Learned estimates of DFT results for known or invented materials (not first-principles results):

ML-r2SCAN with hybrid band edges run on indium arsenide with an a-Ti0.8Al0.2O1.9 overlayer (remark: a learned potential made the glass; this method failed a lab check) finished: electron barrier = 2.11 eV
ML-r2SCAN with hybrid band edges run on InGaP2 with an a-Zr0.8La0.2O1.9 overlayer (remark: a learned potential made the glass; this method failed a lab check) finished: electron barrier = 1.58 eV
ML-r2SCAN with hybrid band edges run on monolayer molybdenum ditelluride with an a-Y0.7Si0.3O1.65 overlayer (remark: a learned potential made the glass; this method failed a lab check) finished: electron barrier = 2.66 eV
ML-r2SCAN with hybrid band edges run on monolayer molybdenum ditelluride with an a-Sc0.6B0.4O1.5 overlayer (remark: a learned potential made the glass; this method failed a lab check) finished: electron barrier = 2.20 eV
ML-r2SCAN with hybrid band edges run on gallium nitride with an a-Y0.7Ca0.3O0.82N0.35 overlayer (remark: a learned potential made the glass; this method failed a lab check) finished: electron barrier = 0.65 eV
ML-r2SCAN with hybrid band edges run on monolayer tungsten disulfide with an a-B2Si2O7 overlayer (remark: a learned potential made the glass; this method failed a lab check) finished: electron barrier = 3.23 eV
ML-r2SCAN with hybrid band edges run on gallium nitride with an a-Ti0.9La0.1O1.95 overlayer (remark: a learned potential made the glass; this method failed a lab check) finished: electron barrier = 0.70 eV
ML-r2SCAN with hybrid band edges run on amorphous Si0.8Tm0.2O1.9 on GaN (remark: a learned potential made the glass; this method failed a lab check; 4f levels left out) finished: electron barrier = 3.56 eV
ML-r2SCAN with hybrid band edges run on amorphous Y0.7Al0.3O1.09N0.27 on GaN (remark: a learned potential made the glass; this method failed a lab check) finished: electron barrier = 1.36 eV
ML-r2SCAN with hybrid band edges run on 4H-SiC with an a-Lu0.6B0.4O1.5 overlayer (remark: a learned potential made the glass; this method failed a lab check) finished: electron barrier = 1.09 eV
ML-r2SCAN with hybrid band edges run on amorphous Sc0.8Ga0.2O1.5 on monolayer WS2 (remark: a learned potential made the glass; this method failed a lab check) finished: electron barrier = 2.11 eV
ML-r2SCAN with hybrid band edges run on SiGe3 with an a-Si0.6La0.4O1.8 overlayer (remark: a learned potential made the glass; this method failed a lab check) finished: electron barrier = 3.31 eV
ML-r2SCAN with hybrid band edges run on InGaAs2 with an a-Mg0.9Ti0.1O1.1 overlayer (remark: a learned potential made the glass; this method failed a lab check) finished: electron barrier = 2.58 eV
ML-r2SCAN with hybrid band edges run on amorphous Sc0.8Al0.2O1.09N0.27 on InGaSb2 (remark: a learned potential made the glass; this method failed a lab check) finished: electron barrier = 2.63 eV
ML-r2SCAN with hybrid band edges run on silicon with an a-Ga0.7Hf0.3O1.65 overlayer (remark: a learned potential made the glass; this method failed a lab check) finished: electron barrier = 0.15 eV
ML-r2SCAN with hybrid band edges run on 4H-SiC with an a-In0.8N0.2O1.7 overlayer (remark: a learned potential made the glass; this method failed a lab check) finished: electron barrier = -1.85 eV
ML-r2SCAN with hybrid band edges run on indium phosphide with an a-B0.8La0.2O1.5 overlayer (remark: a learned potential made the glass; this method failed a lab check) finished: electron barrier = 4.17 eV
ML-r2SCAN with hybrid band edges run on SiGe with an a-La0.9Nb0.1O1.6 overlayer (remark: a learned potential made the glass; this method failed a lab check) finished: electron barrier = 2.17 eV
ML-r2SCAN with hybrid band edges run on indium phosphide with an a-Hf0.7Ta0.3O2.15 overlayer (remark: a learned potential made the glass; this method failed a lab check) finished: electron barrier = 2.35 eV
ML-r2SCAN with hybrid band edges run on 3C-SiC with an a-Ti0.6Zn0.4O1.6 overlayer (remark: a learned potential made the glass; this method failed a lab check) finished: electron barrier = 1.15 eV
ML-r2SCAN with hybrid band edges run on monolayer tungsten diselenide with an a-Zr0.7Al0.3O1.13N0.48 overlayer (remark: a learned potential made the glass; this method failed a lab check) finished: electron barrier = 0.94 eV
ML-r2SCAN with hybrid band edges run on germanium with an a-La0.6Sc0.4O1.5 overlayer (remark: a learned potential made the glass; this method failed a lab check) finished: electron barrier = 2.80 eV
ML-r2SCAN with hybrid band edges run on Ge7Sn with an a-Y0.6Gd0.4O1.5 overlayer (remark: a learned potential made the glass; this method failed a lab check) finished: electron barrier = 2.93 eV
ML-r2SCAN with hybrid band edges run on amorphous Nb0.8Mg0.2Se1.6N0.4 on 4H-SiC (remark: a learned potential made the glass; this method failed a lab check) finished: electron barrier = 0.12 eV
ML-r2SCAN with hybrid band edges run on amorphous ZnHfO3 on GaN (remark: a learned potential made the glass; this method failed a lab check) finished: electron barrier = 0.97 eV
ML-r2SCAN with hybrid band edges run on gallium nitride with an a-Ga0.5Ge0.5O1.27N0.32 overlayer (remark: a learned potential made the glass; this method failed a lab check) finished: electron barrier = 0.57 eV
ML-r2SCAN with hybrid band edges run on amorphous Sc0.9Hf0.1O1.55 on GaAs (remark: a learned potential made the glass; this method failed a lab check) finished: electron barrier = 1.98 eV
ML-r2SCAN with hybrid band edges run on monolayer tungsten disulfide with an a-Y2O3 overlayer (remark: a learned potential made the glass; this method failed a lab check) finished: electron barrier = 3.05 eV
ML-r2SCAN with hybrid band edges run on gallium nitride with an a-Ta0.8Y0.2O2.3 overlayer (remark: a learned potential made the glass; this method failed a lab check) finished: electron barrier = 1.41 eV
ML-r2SCAN with hybrid band edges run on amorphous Si0.8Al0.2O1.63N0.18 on GaN (remark: a learned potential made the glass; this method failed a lab check) finished: electron barrier = 3.79 eV
ML-r2SCAN with hybrid band edges run on monolayer molybdenum disulfide with an a-Pr0.9Y0.1O1.5 overlayer (remark: a learned potential made the glass; this method failed a lab check; 4f levels left out) finished: electron barrier = 3.53 eV
ML-r2SCAN with hybrid band edges run on InAlAs2 with an a-TaO1.82N0.45 overlayer (remark: a learned potential made the glass; this method failed a lab check) finished: electron barrier = 0.64 eV